Machine-learning estimates, not calculations

[ML-predicted r2SCAN] 4H-silicon carbide (space group P63mc), Bi–vacancy pair moving on the Si sublattice, singly negative: migration barrier = 4.33 eV